Machine-learning estimates, not calculations

Formula	Space group	System	Functional	Result
β-gallia	-	Fe–C defect pair (Fe_{Ga}–C_{O})	ML-predicted HSE06	pair binding energy for E_F = E_v + E_g/2 (> 0 is attractive) 0.4 eV
bixbyite indium sesquioxide	Ia-3	O–Sc defect pair (O_{i}–Sc_{In})	ML-predicted HSE06	pair binding energy for n-type limit, E_F = E_c (> 0 is attractive) 0.32 eV
molybdenite (molybdenum(IV) sulfide)	P6_3/mmc	vacancy–Si defect pair (Vac_{S}–Si_{S})	ML-predicted HSE06	pair binding energy for neutral defects (> 0 is attractive) 0.72 eV
zincblende gallium(III) arsenide	-	Cl–B defect pair (Cl_{i}–B_{Ga})	ML-estimated HSE06	pair binding energy for B_{Ga} (q = 0) + Cl_{i} (q = +1) -> (B_{Ga}-Cl_{i}) (q = +1) (> 0 is attractive) 0.42 eV